According to ML-r2SCAN+U, Mo4Gd5P2O21 in P1, no. 1 (remark: without LO-TO splitting) has a highest-frequency Γ mode without LO–TO splitting of 1044 cm⁻¹.

According to ML-r2SCAN+rVV10, YSrBa2BO6 in C2/m, no. 12 (remark: without LO-TO splitting) has a highest-frequency Γ mode without LO–TO splitting of 1015 cm⁻¹.

At the ML-r2SCAN level, Cu29O16 in R-3m, no. 166 (remark: without LO-TO splitting) shows a highest-frequency Γ mode without LO–TO splitting of 719 cm⁻¹.

At the ML-r2SCAN+U level, Cr9NaK2O24 in C2/m, no. 12 (remark: without LO-TO splitting) shows a highest-frequency Γ mode without LO–TO splitting of 1059 cm⁻¹.

At the ML-HSE06 level, MoMgCa2O6 in P-1, no. 2 (remark: without LO-TO splitting) shows a highest-frequency Γ mode without LO–TO splitting of 837 cm⁻¹.

According to ML-r2SCAN, Zr2MgCaNa5F17 in C2, no. 5 (remark: without LO-TO splitting) has a highest-frequency Γ mode without LO–TO splitting of 579 cm⁻¹.

At the ML-r2SCAN level, Hg3AuPd4 in Amm2, no. 38 (remark: without LO-TO splitting) shows a highest-frequency Γ mode without LO–TO splitting of 179 cm⁻¹.

At the ML-r2SCAN level, Fe6Sn2Si in Pca21 (remark: without LO-TO splitting) shows a highest-frequency Γ mode without LO–TO splitting of 381 cm⁻¹.

At the ML-r2SCANh level, In3ScS6 in I4_1/amd, no. 141 (remark: without LO-TO splitting) shows a highest-frequency Γ mode without LO–TO splitting of 375 cm⁻¹.

At the ML-r2SCAN level, C20H28CoN4O12 in P-1 (remark: without LO-TO splitting) shows a highest-frequency Γ mode without LO–TO splitting of 3499 cm⁻¹.

At the ML-r2SCAN+rVV10 level, Sn4Te3O in Pm, no. 6 (remark: without LO-TO splitting) shows a highest-frequency Γ mode without LO–TO splitting of 407 cm⁻¹.

According to ML-r2SCAN+rVV10, KAsSe in Pnma, no. 62 (remark: without LO-TO splitting) has a highest-frequency Γ mode without LO–TO splitting of 285 cm⁻¹.

According to ML-r2SCAN+U, Zn2MnTi2CaO9 in P1, no. 1 (remark: without LO-TO splitting) has a highest-frequency Γ mode without LO–TO splitting of 779 cm⁻¹.

According to ML-r2SCAN, Mg3BaO9 in P2_1, no. 4 (remark: without LO-TO splitting) has a highest-frequency Γ mode without LO–TO splitting of 1043 cm⁻¹.

At the ML-r2SCAN level, Hf2GdLaO7 in Imma, no. 74 (remark: without LO-TO splitting) shows a highest-frequency Γ mode without LO–TO splitting of 791 cm⁻¹.

According to ML-r2SCAN, Nb2Mg3O8 in C2/c, no. 15 (remark: without LO-TO splitting) has a highest-frequency Γ mode without LO–TO splitting of 831 cm⁻¹.

According to ML-r2SCAN+U, CrRu2Ba3O9 in R-3m, no. 166 (remark: without LO-TO splitting) has a highest-frequency Γ mode without LO–TO splitting of 720 cm⁻¹.

At the ML-r2SCAN+U level, NiZnGeO4 in P4_122, no. 91 (remark: without LO-TO splitting) shows a highest-frequency Γ mode without LO–TO splitting of 721 cm⁻¹.

At the ML-r2SCAN+U level, LiCoSeO4F in P-1, no. 2 (remark: without LO-TO splitting) shows a highest-frequency Γ mode without LO–TO splitting of 913 cm⁻¹.

According to ML-r2SCAN, Rb3Cs3Si2F14 in P4_2mc, no. 105 (remark: without LO-TO splitting) has a highest-frequency Γ mode without LO–TO splitting of 762 cm⁻¹.

At the ML-r2SCAN level, KRbTeO3 in P-3, no. 147 (remark: without LO-TO splitting) shows a highest-frequency Γ mode without LO–TO splitting of 763 cm⁻¹.

According to ML-r2SCAN, NaAgZn4Sc2O8 in R-3m (remark: without LO-TO splitting) has a highest-frequency Γ mode without LO–TO splitting of 651 cm⁻¹.

According to ML-r2SCANh, NbLiO2 in P6_3/mmc, no. 194 (remark: without LO-TO splitting) has a highest-frequency Γ mode without LO–TO splitting of 717 cm⁻¹.

At the ML-r2SCAN level, Fe2La2C3 in C2/m, no. 12 (remark: without LO-TO splitting) shows a highest-frequency Γ mode without LO–TO splitting of 853 cm⁻¹.

According to ML-r2SCAN+rVV10, ordered GeTe0.5S0.5 in R3m, no. 160 (remark: without LO-TO splitting) has a highest-frequency Γ mode without LO–TO splitting of 301 cm⁻¹.

At the ML-r2SCAN+rVV10 level, Rb3ScOS2 in C2/m (remark: without LO-TO splitting) shows a highest-frequency Γ mode without LO–TO splitting of 589 cm⁻¹.

At the ML-r2SCAN+rVV10 level, CoSr5S6 in C2/m, no. 12 (remark: without LO-TO splitting) shows a highest-frequency Γ mode without LO–TO splitting of 272 cm⁻¹.

According to ML-r2SCAN, CoCr8 in I4/mmm, no. 139 (remark: without LO-TO splitting) has a highest-frequency Γ mode without LO–TO splitting of 317 cm⁻¹.

At the ML-r2SCAN level, Cd3Zn4Ba9Ge6O28 in P-3m1, no. 164 (remark: without LO-TO splitting) shows a highest-frequency Γ mode without LO–TO splitting of 824 cm⁻¹.

According to ML-r2SCAN+U, MgBa2O4 in P2_1/c, no. 14 (remark: without LO-TO splitting) has a highest-frequency Γ mode without LO–TO splitting of 820 cm⁻¹.

At the ML-r2SCAN+rVV10 level, Tl2SiO3 in C2/m (remark: without LO-TO splitting) shows a highest-frequency Γ mode without LO–TO splitting of 997 cm⁻¹.

At the ML-r2SCAN+U+rVV10 level, MnPbRbCl5 in C2/c, no. 15 (remark: without LO-TO splitting) shows a highest-frequency Γ mode without LO–TO splitting of 286 cm⁻¹.